Estimates for ideal, clean interfaces

Within estimated r²SCAN+rVV10, Co2MnSi(111) (Fm-3m) on top of Sr4P2O(001) (I4/mmm) (remark: this method failed a lab check: work of separation) is found to have a separation work of 1.61 J m-2.

Within estimated r²SCAN+rVV10, an Ag(001)/HfO2(101) (tetragonal zirconia structure) stack (remark: this method failed a lab check: a work of adhesion's change between two substrates) is found to have an ideal work of separation (W_sep) of 0.76 J m-2.

Within estimated r²SCAN+rVV10, TiSe(10-10) (P63/mmc) on top of YB12(100) (Fm-3m) is found to have a separation work of 1.75 J m-2.

CaF2(110) (Fm-3m) on top of Pb2O3(100) (P21/c) was studied in estimated r²SCAN+rVV10, where its separation work equals 1.06 J m-2.

Within estimated r²SCAN+rVV10, Ba3SiO5(001) (I4/mcm) on top of GeAsSe(001) (Pnna) is found to have a separation work of 0.41 J m-2.

Within estimated r²SCAN+rVV10, NiSb(10-11) (P63/mmc) on top of MoP(10-10) (P-6m2) is found to have a separation work of 2.4 J m-2.

Mo5Si3(100) (I4/mcm) on top of YbPd(110) (Pm-3m) was studied in estimated r²SCAN+rVV10, where its separation work equals 2.79 J m-2.

Within estimated r²SCAN+rVV10, a CuPd(110)/N-terminated TaN(11−21) (ε-TaN structure) stack (remark: this method has passed no lab check, and failed one on pairs that react) is found to have an ideal work of separation (W_sep) of 2.8 J m-2.

Within estimated r²SCAN+rVV10, Pm-3m HoRh(110) on P42/mnm MgSb2O6(001) (remark: this method failed a lab check: work of separation) is found to have a separation work of 3.88 J m-2.

Within estimated r²SCAN+rVV10, MgF2(100) (P42/mnm) on top of BP(100) (F-43m) is found to have a separation work of 0.41 J m-2.

Within estimated r²SCAN+rVV10, GeO2(01-11) (P3121) on top of OsSi(100) (P213) is found to have a separation work of 2.53 J m-2.

Pm-3m NdHg(110) on Pm-3m PrMg(100) was studied in estimated r²SCAN+rVV10, where its separation work equals 1.99 J m-2.

Fd-3m LuRh2(100) on P4/nmm WO3(001) was studied in estimated r²SCAN+rVV10 (remark: this method failed a lab check: work of separation), where its separation work equals 2.9 J m-2.

Within estimated r²SCAN+rVV10, MoB(001) (I41/amd) on top of TiN(100) (Fm-3m) is found to have a separation work of 3.51 J m-2.

NbP(101) (I41md) on top of NbIr(100) (P4/mmm) was studied in estimated r²SCAN+rVV10, where its separation work equals 4.29 J m-2.

Within estimated r²SCAN+rVV10, Ti5Si4(001) (P41212) on top of WN(10-10) (P-6m2) is found to have a separation work of 2.73 J m-2.

Ni3S2(10-11) (R32) on top of YSi2(001) (I41/amd) was studied in estimated r²SCAN+rVV10, where its separation work equals 2.23 J m-2.

HfTe3(001) (P21/m) on top of K(100) (Im-3m) was studied in estimated r²SCAN+rVV10, where its separation work equals 1.01 J m-2.

Within estimated r²SCAN+rVV10, TaRu(101) (P4/mmm) on top of Cu2CdGeTe4(110) (I-42m) (remark: this method failed a lab check: work of separation) is found to have a separation work of 2.39 J m-2.

Cmcm CaTi2O4(001) on Pm-3m Cu3Au(110) was studied in estimated r²SCAN+rVV10, where its separation work equals 1.53 J m-2.

Within estimated r²SCAN+rVV10, P63/mmc Tc(10-10) on Fm-3m NdTe(100) is found to have a separation work of 2.48 J m-2.

Within estimated r²SCAN+rVV10, F-43m InP(110) on Cc Cu2GeS3(010) is found to have a separation work of 0.74 J m-2.

P63/mmc TaS2(0001) on P63/mmc AuSn(10-10) was studied in estimated r²SCAN+rVV10, where its separation work equals 0.9 J m-2.

Within estimated r²SCAN+rVV10, Ge(100) (Fd-3m) on top of TlSbTe2(10-14) (R-3m) is found to have a separation work of 0.92 J m-2.

Within estimated r²SCAN+rVV10, Ti3AlC2(0001) (P63/mmc) on top of GdAlO3(110) (Pnma) (remark: this method failed a lab check: work of separation) is found to have a separation work of 2.58 J m-2.

Ge(100) (Fd-3m) on top of BaSe(100) (Fm-3m) was studied in estimated r²SCAN+rVV10, where its separation work equals 0.59 J m-2.

I-42d CdGeAs2(110) on I-42d AgInS2(110) was studied in estimated r²SCAN+rVV10, where its separation work equals 1.18 J m-2.

TiW(100) (Fd-3m) [bcc (100)] on top of Xe(100) (Fm-3m) was studied in estimated r²SCAN+rVV10 (remark: this method failed a lab check: work of separation), where its separation work equals 0.27 J m-2.

RuAl(111) (Pm-3m) on top of TiSi2(021) (Cmcm) was studied in estimated r²SCAN+rVV10, where its separation work equals 4.91 J m-2.

Ag(100) (Fm-3m) on top of MgRh2O4(110) (Fd-3m) was studied in estimated r²SCAN+rVV10 (remark: this method failed a lab check: work of separation), where its separation work equals 2.09 J m-2.

Fm-3m Au(100) on I4/mcm Ir3Si(001) was studied in estimated r²SCAN+rVV10, where its separation work equals 3.29 J m-2.

Nb2C(100) (Pnma) on top of SrCO3(001) (Pnma) was studied in estimated r²SCAN+rVV10 (remark: this method failed a lab check: work of separation), where its separation work equals 1.92 J m-2.